Estimates from a network trained on simulations for real and hypothetical materials.

ZnSiAsP in P4122
functional: ML-r2SCAN meta-GGA
static dielectric constant: 12.3